Estimated by a model fitted to DFT

Task: estimate the estimated r2SCAN+rVV10 result for F-43m ZnSe(100) on P42/nmc HfO2(001).
Answer: work of separation 0.5 J/m²

Task: estimate the estimated r2SCAN+rVV10 result for P63/mmc Ti(0001) on Fm-3m Rb2Se(111) (remark: this method failed a lab check: work of separation).
Answer: work of separation 0.7 J/m²

Q: What does estimated r2SCAN+rVV10 give for CuAu(101) bonded to B-ended ScB2(0001) (remark: this method has passed no lab check, and failed one on pairs that react)?
A: The work of separation is 3.4 J/m².

Task: estimate the estimated r2SCAN+rVV10 result for Fm-3m LiF(100) on Pnma SrZrO3(001).
Answer: work of separation 0.6 J/m²

Q: What does estimated r2SCAN+rVV10 give for I4/mcm Hf2Ge(112) on P42/mnm MgF2(101) (remark: this method failed a lab check: work of separation)?
A: The work of separation is 1.1 J/m².

Task: estimate the estimated r2SCAN+rVV10 result for P63/mcm Y5Ge3(0001) on P63/mmc Sr(0001).
Answer: work of separation 1.4 J/m²

Q: What does estimated r2SCAN+rVV10 give for Pm-3m FeCo(110) on P-3m1 NiTe2(0001)?
A: The work of separation is 2.1 J/m².

Task: estimate the estimated r2SCAN+rVV10 result for R-3m Sb(0001) on P63/mmc LaSeF(0001) (remark: this method failed a lab check: work of separation).
Answer: work of separation 0.4 J/m²

Q: What does estimated r2SCAN+rVV10 give for Fd-3m HfW2(100) on Fm-3m VH2(111)?
A: The work of separation is 3.6 J/m².

Task: estimate the estimated r2SCAN+rVV10 result for Pnnm Pd2B(010) on Im-3m Mo(100).
Answer: work of separation 4 J/m²

Task: estimate the estimated r2SCAN+rVV10 result for Ga(010) bonded to TaC(110) (remark: this method has passed no lab check, and failed one on pairs that react).
Answer: work of separation 3 J/m²

Task: estimate the estimated r2SCAN+rVV10 result for P-6m2 NbN(10-10) on I41/amd Sn(100).
Answer: work of separation 1.1 J/m²

Task: estimate the estimated r2SCAN+rVV10 result for Fd-3m HfMo2(100) on Pm-3m VTc(110).
Answer: work of separation 4.8 J/m²

Task: estimate the estimated r2SCAN+rVV10 result for Pm-3m Ca3BiN(110) on P4/nmm ThOTe(001).
Answer: work of separation 0.6 J/m²

Q: What does estimated r2SCAN+rVV10 give for Cmcm ZrSi(010) on F-43m GaN(110) (remark: this method failed a lab check: work of separation)?
A: The work of separation is 1.8 J/m².

Task: estimate the estimated r2SCAN+rVV10 result for Im-3m Mo(111) on Pm-3m Ni3Si(111).
Answer: work of separation 4.1 J/m²